ML estimates for real and hypothetical materials (not first-principles results):

## MgMo₃S₄ (01-1) surface (space group #2)
ML-r2SCAN meta-GGA results
ionization energy: 4.92 eV

## NaGaS4N4 (space group P-43m), (110) surface
ML-r2SCAN meta-GGA results
ionization energy: 5.80 eV

## Na₃Sr₃GaP₄ (20-23) surface (space group #186)
ML-r2SCAN+rVV10 results
ionization energy: 2.68 eV

## BaZrWO₆ (0001) surface (space group #163)
ML-r2SCAN meta-GGA results
ionization energy: 4.78 eV

## RbTlGaAsS₄ (001) surface (space group #15)
ML-r2SCAN meta-GGA results
ionization energy: 4.93 eV

## Zn6PtO8 (space group Cmcm), (120) surface
ML-r2SCAN meta-GGA results
ionization energy: 5.29 eV

## Lu₂ZrPbS₆ (210) surface (space group #26)
ML-r2SCAN+rVV10 results
ionization energy: 5.83 eV

## BaMg₃Te₄ (01-18) surface (space group #166)
ML-r2SCAN+rVV10 results
ionization energy: 4.66 eV

## CaBi2TiO6 (space group R3), (10-14) surface
ML-r2SCAN meta-GGA results
ionization energy: 5.36 eV

## PbHf₂O₆ (10-11) surface (space group #162)
ML-r2SCAN+rVV10 results
ionization energy: 7.22 eV

## NaSr₇TlPbO₁₀ (100) surface (space group #2)
ML-r2SCAN meta-GGA results
ionization energy: 3.83 eV

## K₃Cu₂TaO₆ (131) surface (space group #12)
ML-r2SCAN meta-GGA results
ionization energy: 3.53 eV

## CaSb₂B₂O₇ (10-10) surface (space group #155)
ML-r2SCAN meta-GGA results
ionization energy: 6.29 eV

## ordered Cs₀.₅K₀.₅Ag₂AsBr₆ (0001) surface (space group #160)
ML-r2SCAN meta-GGA results
ionization energy: 5.98 eV

## Mg₃Se₂S (010) surface (space group #9)
ML-r2SCAN+rVV10 results
ionization energy: 6.53 eV

## PdIF (001) surface (space group #19)
ML-r2SCAN meta-GGA results
ionization energy: 6.02 eV

## BaLuAuSe₃ (100) surface (space group #63)
ML-r2SCAN meta-GGA results
ionization energy: 4.47 eV

## Sb₄O₅Cl₂ (100) surface (space group #14)
ML-r2SCAN+rVV10 results
ionization energy: 6.87 eV

## MgInAlAs₂Te (0001) surface (space group #186)
ML-r2SCAN+rVV10 results
ionization energy: 5.26 eV

## Cs10Ge4Te3 (space group P42/m), (210) surface
ML-r2SCAN+rVV10 results
ionization energy: 2.04 eV

## Zn₂NCl (011) surface (space group #62)
ML-r2SCAN+rVV10 results
ionization energy: 6.05 eV

## Cu₂SiSn₃HgS₉ (001) surface (space group #121)
ML-r2SCAN+rVV10 results
ionization energy: 5.27 eV

## Cd5SeS4 (space group I-4), (210) surface
ML-r2SCAN+rVV10 results
ionization energy: 6.15 eV

## ordered Mg₀.₂₅Hg₀.₅Zn₀.₂₅Te (110) surface (space group #121)
ML-r2SCAN+rVV10 results
ionization energy: 5.53 eV

## GaB₃O₆ (001) surface (space group #2)
ML-r2SCAN+rVV10 results
ionization energy: 7.71 eV

## TlCaInCl₆ (10-12) surface (space group #163)
ML-r2SCAN meta-GGA results
ionization energy: 7.29 eV

## C₁₀H₁₄N₂O₈P₂Zn₂ (100) surface (space group #14)
ML-r2SCAN+rVV10 results
ionization energy: 6.24 eV

## copper indium disulfide (010) surface (space group #72)
ML-r2SCAN meta-GGA results
ionization energy: 5.19 eV

## (OF2)(PF5) (space group P-1), (010) surface
ML-r2SCAN+rVV10 results
ionization energy: 9.76 eV

## Ca₂ThGeMo₂O₁₂ (114) surface (space group #88)
ML-r2SCAN meta-GGA results
ionization energy: 7.02 eV

## Gd₃TaO₄N₂ (110) surface (space group #36)
ML-r2SCAN meta-GGA results
ionization energy: 4.58 eV

## Rb₃PbZn₂F₉ (010) surface (space group #40)
ML-r2SCAN meta-GGA results
ionization energy: 6.56 eV